Calculated results with some random noise added

Formula & Case & Functional & Remark & Long-range migration barrier (within the (0 1 0) plane) [eV] \\
\hline
HfO2 & Zr in interstitial configuration, q = +2, polar orthorhombic, unpaired electrons: 2 & approximate r2SCAN & The search reached its limit of time before it had tried every likely hop, so a lower path is likelier than usual; r2SCAN's barrier changed by +0.51 eV from the smaller supercell to the larger, so it may not be converged in the cell's size; If the spin changes on the way, to 0 unpaired electrons, the barrier in r2SCAN could be as low as 2.00 eV; If the spin changes on the way, to 0 unpaired electrons, the barrier in HSE06 could be as low as 2.05 eV & 2.84 \\